# Machine-learning estimates for real and hypothetical materials

* CsSrPuCl₆ [P-31c, trigonal]: ML-r²SCAN+U+rVV10 mean electron effective mass 48 m_e
* Ca₂TeS [I-42d, tetragonal]: ML-r²SCAN+rVV10 mean linear thermal expansion at 300 K 5.6 ppm/K